Machine-learning estimates, not calculations

When a hexagonal NiAs(101̄0)/orthorhombic Ir₂Si(010) junction is calculated with surrogate r²SCAN+rVV10, the W_sep is 2.43 J/m².

When a rhombohedral KTbS₂(101̄4)/chalcopyrite CuAlTe₂(110) junction is calculated with surrogate r²SCAN+rVV10, the W_sep is 0.49 J/m².

We ran surrogate r²SCAN+rVV10 on a hexagonal Hf₂S(0001)/α-V₂C(010) junction and found that its W_sep is 4.78 J/m².

When a fcc Pt(111)/tetragonal Nb₄O₅(100) junction is calculated with surrogate r²SCAN+rVV10, the W_sep is 4.63 J/m².

When the Pb(001)–quartz-structured SiO₂(0001) interface is calculated with surrogate r²SCAN+rVV10 (remark: this method failed a lab check: a work of adhesion's change between two substrates), the W_sep is 0.27 J/m².

When I4/mcm Ir3Si(101) on C2/m NbAs2(001) is calculated with surrogate r²SCAN+rVV10, the W_sep is 3.91 J/m².

We ran surrogate r²SCAN+rVV10 on a cubic LaS(100)/tetragonal Hf₅Te₄(110) junction and found that its W_sep is 0.89 J/m².

When an orthorhombic Y₃Ge₅(011)/tetragonal BaTe₃(001) junction is calculated with surrogate r²SCAN+rVV10 (remark: this method failed a lab check: work of separation), the W_sep is 0.93 J/m².

We ran surrogate r²SCAN+rVV10 on Fm-3m HoTe(100) on P63/mmc Sr(10-10) and found that its W_sep is 0.92 J/m².

When the Zn(0001)–PdSi(111) interface is calculated with surrogate r²SCAN+rVV10 (remark: this method has passed no lab check, and failed one on pairs that react), the W_sep is 1.64 J/m².

When an orthorhombic Ti₉Se₂(100)/C40 NbGe₂(101̄0) junction is calculated with surrogate r²SCAN+rVV10, the W_sep is 3.86 J/m².

When a cubic Co₂MnSi(110)/bcc Na(110) junction is calculated with surrogate r²SCAN+rVV10, the W_sep is 1.4 J/m².

We ran surrogate r²SCAN+rVV10 on a rhombohedral CuGaO₂(011̄2)/stannite Cu₂CdGeTe₄(001) junction and found that its W_sep is 0.66 J/m².

We ran surrogate r²SCAN+rVV10 on a tetragonal RbN₃(001)/pyrite-type PtAs₂(100) junction and found that its W_sep is 0.59 J/m².

When a hexagonal Ru(101̄0)/cubic La(100) junction is calculated with surrogate r²SCAN+rVV10, the W_sep is 3.99 J/m².

We ran surrogate r²SCAN+rVV10 on a SnSe(100) (Pnma)/trigonal MgO₂H₂(0001) junction and found that its W_sep is 0.26 J/m².

When R-3m RbYS2(10-11) on P-3m1 MgAl2C2(10-11) is calculated with surrogate r²SCAN+rVV10, the W_sep is 0.59 J/m².

When a cubic Pd₁₃Te₃(111)/L12 VRh₃(111) junction is calculated with surrogate r²SCAN+rVV10, the W_sep is 3.42 J/m².

We ran surrogate r²SCAN+rVV10 on an orthorhombic ScGe(001)/tetragonal HgCdTe₂(100) [zincblende (110)] junction (remark: this method failed a lab check: work of separation) and found that its W_sep is 1.05 J/m².

We ran surrogate r²SCAN+rVV10 on Pca21 HfO2(100) on Fm-3m KCl(100) and found that its W_sep is 0.45 J/m².

We ran surrogate r²SCAN+rVV10 on R-3m Bi4Se3(0001) on Fd-3m Si(111) (remark: this method failed a lab check: work of separation) and found that its W_sep is 1.58 J/m².

We ran surrogate r²SCAN+rVV10 on an orthorhombic PtGe₂(010)/fcc Ag(110) junction and found that its W_sep is 1.76 J/m².

We ran surrogate r²SCAN+rVV10 on Fd-3m LaPt2(110) on P63mc ZnO(11-20) (remark: this method failed a lab check: work of separation) and found that its W_sep is 2.14 J/m².

When I4/mmm TaNi2(112) on P63/mmc La(0001) is calculated with surrogate r²SCAN+rVV10, the W_sep is 3.52 J/m².